Task: estimate the ML-r²SCAN result for amorphous Ta77Ti16Pb7 oxide (remark: a learned potential made the glass).
Answer: static dielectric constant 20.9

Task: estimate the ML-r²SCAN result for amorphous Ge₀.₆₂Ti₀.₂₅Ba₀.₁₃O₁.₈₇ (remark: a learned potential made the glass).
Answer: static dielectric constant 10.5